Read every value below as a machine-learned estimate of what the stated method would give, not as a calculation or measurement. Some random noise has been added.

At the ML-predicted HSE06 level, the defect binding energy (pair and separate parts all uncharged, positive means bound) for the first-neighbour pair formed by one Li atom in place of a host Mo atom and the W_i defect in MoS2 (P63/mmc) is 3.4 eV.
The ML-predicted HSE06 result for the defect-defect binding energy of Ga on the Si sublattice and Ag substituting for Si in adjacent positions in the SiGe lattice (remark: all defects neutral) is -0.15 eV.
Q: What is the ML-predicted r2SCAN segregation energy per atom (most stable interface position minus a position inside the semiconductor) for one Te atom in place of a host Si atom where LaB6 meets Si(001) (remark: an idealized interface)? A: -2.5 eV.
The ML-predicted r2SCAN number for the energy of segregation (dopant at the optimal interface site minus dopant in the semiconductor) of the Ag_i defect placed at the ScNi2Ga-on-Si(110) interface (remark: an idealized interface) is -1.74 eV.
For the Sc interstitial at the boundary between Ge(001) and a film of Mg (hcp) (remark: an idealized interface), ML-predicted r2SCAN gives the segregation energy (dopant energy at the best interface site minus that inside the semiconductor) as -0.80 eV.
For a film of Rh(111) on fluorite-type ThO2(111) with H at a coverage of 1/3 ML at the interface (remark: not checked against measurements), ML-predicted r2SCAN gives the interfacial work of separation as 0.66 J/m2.
